# A fitted model's guesses for possibly hypothetical materials

compound	symmetry	theory	conduction-band effective mass [m0]
YCrB4	P2/m, no. 10	ML-r²SCAN	0.67